# Neural-network predictions for real and hypothetical materials

Within ML-r2SCAN, quasi-harmonic to first order, HfNi2H4 [Cmcm] is found to have a mean linear thermal expansion at 300 K by r2SCAN of 12 10⁻⁶/K.
Within ML-r2SCAN+rVV10, quasi-harmonic to first order, MgZn2Te3 [Cc] is found to have a mean linear thermal expansion at 300 K by r2SCAN of 7 10⁻⁶/K.
Within ML-r2SCAN, monoclinic Hf3GaN [Cm] is found to have a mean linear thermal expansion at 300 K of 7 ppm/K.
Within ML-r2SCAN, quasi-harmonic to first order, cubic Cu8Si [Pm-3m] is found to have a mean linear thermal expansion at 300 K by r2SCAN of 16 10⁻⁶/K.
Within ML-r2SCAN, quasi-harmonic to first order, orthorhombic Y9Zr6Ti3O5 [Cmcm] is found to have a mean linear thermal expansion at 300 K by r2SCAN of 9 10⁻⁶/K.
H19C24 [P-1] was studied in ML-r2SCAN+rVV10, quasi-harmonic to first order, where its mean linear thermal expansion at 300 K by r2SCAN equals 24 10⁻⁶/K.
orthorhombic MgNb2O4 [Pbcm] was studied in ML-r2SCAN, quasi-harmonic to first order, where its mean linear thermal expansion at 300 K by r2SCAN equals 6 10⁻⁶/K.
Within ML-r2SCAN, quasi-harmonic to first order, PdAlO2 [P63/mmc] is found to have a mean linear thermal expansion at 300 K by r2SCAN of 7 10⁻⁶/K.
rhombohedral ZrTiC [R3m] was studied in ML-r2SCAN, quasi-harmonic to first order, where its mean linear thermal expansion at 300 K by r2SCAN equals 5 10⁻⁶/K.
hexagonal Zr2Mo3C5 [P-6m2] was studied in ML-r2SCAN, quasi-harmonic to first order, where its mean linear thermal expansion at 300 K by r2SCAN equals 5 10⁻⁶/K.
Within ML-r2SCAN, hexagonal Nb2AlC [P6_3/mmc] is found to have a mean linear thermal expansion at 300 K of 6 ppm/K.
Mg3Ga4Ge3B2N12 [Cc] was studied in ML-r2SCAN, quasi-harmonic to first order, where its mean linear thermal expansion at 300 K by r2SCAN equals 4 10⁻⁶/K.
Within ML-r2SCAN, quasi-harmonic to first order, hexagonal ordered TaNbAl0.5Ga0.5C [P6_3/mmc] is found to have a mean linear thermal expansion at 300 K by r2SCAN of 6 10⁻⁶/K.
cubic Ti3TaBe4 [Pm-3m] was studied in ML-r2SCAN, where its mean linear thermal expansion at 300 K equals 7 ppm/K.
rhombohedral Ca6Hf13N19 [R-3] was studied in ML-r2SCAN, quasi-harmonic to first order, where its mean linear thermal expansion at 300 K by r2SCAN equals 7 10⁻⁶/K.
cubic Ni21Ga2B6 [Fm-3m] was studied in ML-r2SCAN, where its mean linear thermal expansion at 300 K equals 11 ppm/K.
Within ML-r2SCAN, quasi-harmonic to first order, cubic Sr6Se23Cd [Fm-3m] is found to have a mean linear thermal expansion at 300 K by r2SCAN of 19 10⁻⁶/K.
Within ML-r2SCAN, trigonal Zr3NiSbP2Rh2 [P-31m] is found to have a mean linear thermal expansion at 300 K of 9 ppm/K.
rhombohedral Mo3Mn3C [R32] was studied in ML-r2SCAN, where its mean linear thermal expansion at 300 K equals 8 ppm/K.
Ba6Sr4Pa5N15 [P-6m2] was studied in ML-r2SCAN, quasi-harmonic to first order, where its mean linear thermal expansion at 300 K by r2SCAN equals 10 10⁻⁶/K.
Within ML-r2SCAN, quasi-harmonic to first order, tetragonal BeGaB3O7 [P4/ncc] is found to have a mean linear thermal expansion at 300 K by r2SCAN of 4 10⁻⁶/K.
Within ML-r2SCAN, hexagonal Sr3CuVN3 [P6_3/m] is found to have a mean linear thermal expansion at 300 K of 11 ppm/K.
Within ML-r2SCAN+rVV10, monoclinic CaZn2Cr4S8 [C2/c] is found to have a mean linear thermal expansion at 300 K of 10 ppm/K.
Within ML-r2SCAN, tetragonal BaCu2Si2 [I4/mmm] is found to have a mean linear thermal expansion at 300 K of 16 ppm/K.